tetragonal YFeH6 (P-421m, #113)
functional: ML-r2SCAN
E_coh: 3.14 eV atom⁻¹

rhombohedral Zr7P6 (R-3, #148)
functional: ML-r2SCAN
E_coh: 6.07 eV atom⁻¹

tetragonal CdTe2 (P43212, #96)
functional: ML-r2SCAN+rVV10
E_coh: 2.36 eV atom⁻¹

FeAsF (P4/mmm)
functional: ML-r2SCAN
E_coh: 3.73 eV atom⁻¹

hexagonal Mo6Ru3AgNi2 (P-6m2, #187)
functional: ML-r2SCAN
E_coh: 5.35 eV atom⁻¹

WRh4Ni7 (P-1)
functional: ML-r2SCAN
E_coh: 5.21 eV atom⁻¹

trigonal CsTa2W7Si18C2Zr34 (P3m1, #156)
functional: ML-r2SCAN
E_coh: 6.38 eV atom⁻¹

triclinic C28H18Eu2Cl4O16S2 (P-1, #2)
functional: ML-r2SCAN+rVV10
E_coh: 5.21 eV atom⁻¹

Nb4Te5 (I41md)
functional: ML-r2SCAN
E_coh: 4.60 eV atom⁻¹

Sc2Ga9Al (P4/mmm)
functional: ML-r2SCAN
E_coh: 3.37 eV atom⁻¹

tetragonal HfTaBi (P4/nmm, #129)
functional: ML-r2SCAN
E_coh: 5.71 eV atom⁻¹

tetragonal Sr4Ca3 (I4/mmm, #139)
functional: ML-r2SCAN
E_coh: 1.86 eV atom⁻¹

hexagonal ZrN (P-6m2, #187)
functional: ML-r2SCAN
E_coh: 7.02 eV atom⁻¹

La6P6S (R-3m)
functional: ML-r2SCAN+rVV10
E_coh: 5.70 eV atom⁻¹

tetragonal AsAlIn2SeS6 (P42/mcm, #132)
functional: ML-r2SCAN+rVV10
E_coh: 3.55 eV atom⁻¹

monoclinic EuBeAsP (P21/m, #11)
functional: ML-r2SCAN
E_coh: 3.93 eV atom⁻¹